# Learned estimates of DFT results

With ML-HSE06, we obtain for Rb2CS3 in P21/c a predicted band gap with spin-orbit coupling of 3.40 eV.
Calculations on La2MgO4 in Pnma with ML-HSE06 yield a predicted band gap with spin-orbit coupling of 4.86 eV.
With ML-r²SCAN, we obtain for MgIrIn4 in I4/mcm a predicted band gap with spin-orbit coupling of 0.00 eV.
With ML-r²SCAN, we obtain for Rb3K2TaO6 in C2/m a predicted band gap with spin-orbit coupling of 2.01 eV.
With ML-r²SCAN+rVV10, we obtain for Tl3Ce2AgSe6 in C2/m a predicted band gap with spin-orbit coupling of 0.35 eV.
With ML-r²SCAN, we obtain for tetragonal lead(IV) sulfide (PbS2) in No. 140 a predicted band gap with spin-orbit coupling of 0.02 eV.
Calculations on hexagonal La6Ni3Ge16Pd3 in No. 186 with ML-r²SCAN yield a predicted band gap with spin-orbit coupling of 0.00 eV.
Calculations on AgP3Se6 in R3 with ML-HSE06 yield a predicted band gap with spin-orbit coupling of 1.89 eV.
Calculations on monoclinic Ag2Ti4O9 in No. 12 with ML-r²SCAN yield a predicted band gap with spin-orbit coupling of 2.07 eV.
Calculations on rhombohedral KLi2BiBr6 in No. 148 with ML-r²SCAN+rVV10 yield a predicted band gap with spin-orbit coupling of 2.85 eV.
Calculations on KPa(VO4)2 in P-3 with ML-r²SCAN yield a predicted band gap with spin-orbit coupling of 3.18 eV.
With ML-GW (G₀W₀@r²SCAN), we obtain for monoclinic NaVGaF9 in No. 12 a predicted band gap with spin-orbit coupling of 6.47 eV.
With ML-HSE06, we obtain for orthorhombic Fr8Ca3MgTe8 in No. 20 a predicted band gap with spin-orbit coupling of 2.52 eV.
Calculations on SrCa3S4 in P63/mmc with ML-HSE06 yield a predicted band gap with spin-orbit coupling of 3.32 eV.
With ML-r²SCAN+U, we obtain for orthorhombic HgCaO3 in No. 62 a predicted band gap with spin-orbit coupling of 0.66 eV.
With ML-HSE06, we obtain for monoclinic Bi2MgS4 in No. 12 a predicted band gap with spin-orbit coupling of 1.76 eV.